| Formula | Space group | Case | Theory | Remark | Result |
|---|---|---|---|---|---|
| HfPtGa | P-62m | - | ML-r²SCAN | - | Drude plasma energy ħΩ_p 2.99 eV |
| Sc2OSe2 | #12 | - | ML-r²SCAN | without LO-TO splitting | highest-frequency Γ mode without LO–TO splitting 594 cm-1 |
| K3Rb2Tl5Br10 | #157 | - | ML-r²SCAN+rVV10 | - | formation enthalpy -1.44 eV per atom |
| interface between TiP and Cd2SeTe (001) | - | - | ML-r²SCAN | - | interface energy per unit area 0.81 J m-2 |
| interface between Y5Si3 and F-terminated diamond (110) | - | - | ML-r²SCAN | - | interface energy per unit area -4.82 J m-2 |
| Sr2BiSbO6 | P-1 | (001) surface | ML-r²SCAN | - | surface energy per unit area 0.80 J m-2 |
| ZnIn2Se2S2 | P1 | Pd on In's site, in the growth that favours it most | ML-r²SCAN+rVV10 with HSE06 band edges | further charges may be stable | midgap formation energy 2.11 eV |
| As2TeS2 | #9 | V(As), in the growth limit that most favours this defect | ML-r²SCAN+rVV10 with HSE06 band edges | further charges may be stable | midgap formation energy 0.98 eV |
| amorphous Si73P20Y7 oxide | - | - | ML-r²SCAN+rVV10 | a learned potential made the glass | dens. 2.47 g/cm3 |
| Hf | #194 | F as a dilute alloying solute | ML-r²SCAN | - | heat of solution ΔH_sol from the pure element -1.65 eV |
| SrBi6S4 | #164 | - | ML-r²SCAN | - | elastic shear modulus 12.7 GPa |
| As(NH3)3F5 | #14 | - | ML-HSE | - | ε_inf 2.15 |
| NiTe2/ML InSe junction | - | - | ML-r²SCAN+rVV10 with HSE06 band edges | this method failed a lab check | electron Schottky barrier 0.55 eV |
| BiYO3 | #11 | T = 300 K | ML-r²SCAN | - | isotope-pure lattice thermal conductivity (LTC) 5.2 W/m-K |
| Pb3Ga2S6 | C2/m | - | ML-r²SCAN | - | ε_inf 7.53 |
| a-Al2O3–BaRh interface | - | - | ML-r²SCAN | a learned potential made the glass | unrelaxed interfacial separation energy per unit area 1.73 J m-2 |